This document contains no calculations or measurements, only machine-learned estimates of what each named method would give. Some random noise has been added.

System: a layer of Hf(0001) on a substrate of CoSi(001) with an amount of B equivalent to 0.83 ML sandwiched between them (remark: this method has passed no lab check, and failed one on pairs that react); functional: ML-predicted r2SCAN+rVV10; relaxed work of separation (impurity left on the energetically preferred surface): 4.62 J m-2.
For a system consisting of Sn(100) on polar orthorhombic hafnia-structured ZrO2(210) with 0.75 ML of H where the two meet (remark: this method failed a lab check: a work of adhesion's change between two substrates), the ML-predicted r2SCAN+rVV10 relaxed separation energy per unit area is about 0.5 J m-2.
We report the ML-predicted DFT-r2SCAN work of separation after relaxation for the Ru(0001)/B-terminated ZrB2(0001) interface with O at 14.1 atoms per nm² (remark: not checked against measurements) as 0.5 J m-2.
Within the ML-predicted DFT-r2SCAN approximation, the relaxed work of separation for the Nb(110)/LaOCl(001) stack with an amount of Cr equivalent to 0.89 ML between the layers (remark: not checked against measurements) takes the value 0.79 J m-2.
At the ML-predicted r2SCAN+rVV10 level, the impurity-modified work of separation for MoO2(-101) coated with Pd(111), with Cl at an areal density of 12.3 nm^-2 at the boundary (remark: this method has passed no lab check, and failed one on pairs that react) is about 1.8 J m-2.
For reference, the ML-predicted r2SCAN+rVV10 relaxed interfacial work of separation for Ni(001)/Pd-terminated PdCoO2(0001) with 11.5 S atoms per square nanometre between film and substrate (remark: this method has passed no lab check, and failed one on pairs that react) is 3.27 J m-2.
The ML-predicted r2SCAN+rVV10 value of the relaxed interfacial work of separation for Rh(111) in contact with β-gallia-structured Ga2O3(100) across an interface containing N at 0.44 monolayer coverage (remark: this method failed a lab check: a work of adhesion's change between two substrates) is 0.56 J m-2.
For reference, the ML-predicted r2SCAN+rVV10 work of separation after relaxation for an interface holding 9.3 atoms/nm² of Si between Ru(0001) and RuO2(101) (remark: this method has passed no lab check, and failed one on pairs that react) is 3.59 J m-2.
The work of separation (relaxed, with the impurity staying on whichever surface gives the lower energy) obtained with ML-predicted DFT-r2SCAN for Al(001) on ReB2(10-10) with C impurities at 7.7e14 cm⁻² between them (remark: not checked against measurements) is 2.6 J m-2.
In the ML-predicted DFT-r2SCAN description of an interface holding N at an areal density of 9.7 nm^-2 between K(110) and YB6(111) (remark: not checked against measurements), the relaxed work of separation is 1.40 J m-2.
Within ML-predicted r2SCAN+rVV10, the relaxed separation energy per unit area for the Ag(111)/Mo5Si3(101) stack with 2.9e14 atoms/cm² of S between the layers (remark: this method has passed no lab check, and failed one on pairs that react) comes to 1.11 J m-2.
The ML-predicted r2SCAN+rVV10 data give the relaxed separation work (lower of the values for leaving the impurity on the film or on the substrate) for Rh(111) on IrO2(101) with S at 0.40 monolayer coverage trapped beneath the film (remark: this method has passed no lab check, and failed one on pairs that react) as 1.1 J m-2.
Based on ML-predicted DFT-r2SCAN, the work of separation (relaxed, with the impurity staying on whichever surface gives the lower energy) for a film of Cr(110) on N-terminated Ti3AlN(001) with 9.9e14 Cl atoms per square centimetre at the interface (remark: not checked against measurements) is estimated at 0.7 J m-2.
Modelling the interface between Sn(100) and TaSi2(10-11) containing 0.33 ML of Cl (remark: not checked against measurements) with ML-predicted DFT-r2SCAN, one finds that the relaxed work of separation is about 0.68 J m-2.
The ML-predicted r2SCAN+rVV10 prediction for the relaxed work of adhesion of Sn(100) deposited over 13.9 atoms of P per square nanometre on SnO(001) (remark: this method failed a lab check: a work of adhesion's change between two substrates) is about 0.5 J m-2.
The predicted work of separation (relaxed separated slabs minus the joined interface, per unit area, with the impurity on its preferred side) for the Au(111)-on-VSi2(0001) interface carrying H impurities at 1.9e14 cm⁻² (remark: this method has passed no lab check, and failed one on pairs that react), using ML-predicted r2SCAN+rVV10, is about 2.4 J m-2.
ML-predicted DFT-r2SCAN puts the work of separation (relaxed, with the impurity staying on whichever surface gives the lower energy) for the Cu(111)/Y2O3(110) stack with Ti at 5.1 atoms per nm² between the layers (remark: not checked against measurements) at 2.5 J m-2.
The work of separation after relaxation obtained with ML-predicted r2SCAN+rVV10 for Ir(001) bonded to RuB2(110) with 0.83 ML of H in between (remark: this method has passed no lab check, and failed one on pairs that react) is 3.01 J m-2.
